A fitted model's guesses for real and hypothetical materials (not simulated directly)

When the (001) surface of NbSe2I2 (C2/m) is calculated with ML-r2SCAN+rVV10, the ionization potential is 5.4 eV.
We ran ML-r²SCAN on the (101) orthorhombic C6H8CdN10O2 surface (Fdd2, orthorhombic) and found that its ionization potential is 6.6 eV.
When the (110) surface of RbAgO (I4/mmm) is calculated with ML-r²SCAN, the ionization potential is 3.4 eV.
When the (100) tetragonal Ra3Sc2S6 surface (I4/mmm, tetragonal) is calculated with ML-r2SCAN+rVV10, the ionization potential is 4.6 eV.